| Crystal | Functional | Remark | Hole barrier from the first layer into the second [eV] |
|---|---|---|---|
| Ge0.875Sn0.125/Hg0.0625Mg0.9375S0.5625Se0.4375 heterojunction on MgS0.9375Te0.0625(110) | ML-HSE06 + SOC | this method failed a lab check | 2.45 |
| InAs0.75Sb0.25/In0.625Al0.375P heterojunction on Al0.75Ga0.25Sb(001) | ML-HSE06 + SOC | this method failed a lab check | 0.48 |
| Al0.75Ga0.25Sb/Al0.0625Ga0.9375Sb on In0.555Ga0.445As(001) | ML-HSE06 + SOC | this method failed a lab check | -0.31 |
| In0.375Ga0.625As/GaAs0.5Sb0.5 heterojunction on GaSb(001) | ML-HSE06 + SOC | this method failed a lab check | -0.22 |
| In0.75Al0.25As0.3125P0.125Sb0.5625/Cd0.3125Mg0.6875Te heterojunction on GaSb(001) | ML-HSE06 + SOC | this method failed a lab check | 0.79 |
| Hg0.1875Zn0.8125S0.75Te0.25/Hg0.375Cd0.625Te heterojunction on GaAs(001) | ML-HSE06 + SOC | this method failed a lab check | -1.20 |
| Al0.0625Ga0.9375As/In0.25Ga0.75P heterojunction on InP(001) | ML-HSE06 + SOC | this method failed a lab check | 0.27 |
| In0.8125Al0.1875As/In0.8125Ga0.1875P on InAs(001) | ML-HSE06 + SOC | this method failed a lab check | 0.10 |
| Cd0.75Mg0.25S/In0.875Ga0.125As heterojunction on InP(001) | ML-HSE06 + SOC | this method failed a lab check | -1.63 |
| In0.25Ga0.75As/Al0.25Ga0.75As heterojunction on GaAs(001) | ML-HSE06 + SOC | this method failed a lab check | 0.25 |
| In0.125Al0.0625Ga0.8125Sb/InSb heterojunction on GaAs(001) | ML-HSE06 + SOC | this method failed a lab check | -0.24 |
| Ge/In0.125Al0.875P heterojunction on GaP0.9375Sb0.0625(001) | ML-HSE06 + SOC | this method failed a lab check | 1.75 |
| Si0.9375Ge0.0625/Ge on GaAs(001) | ML-HSE06 + SOC | this method failed a lab check | -0.57 |
| Si0.78125Ge0.125Sn0.09375/Si0.75Ge0.25 heterojunction on GaAs(001) | ML-HSE06 + SOC | this method failed a lab check | 0.04 |
| In0.375Ga0.625As/Al0.1875Ga0.8125As0.0625Sb0.9375 heterojunction on Ge(110) | ML-HSE06 + SOC | this method failed a lab check | -0.85 |
| GaAs0.3125Sb0.6875/In0.1875Al0.0625Ga0.75As on AlAs0.3125Sb0.6875(001) | ML-HSE06 + SOC | this method failed a lab check | 0.30 |